Surrogate-model predictions

At the surrogate r2SCAN+rVV10 level, I4/mcm Mo2B(101) on P6/mmm YSi2(10-11) shows a work of separation of 3.73 J/m².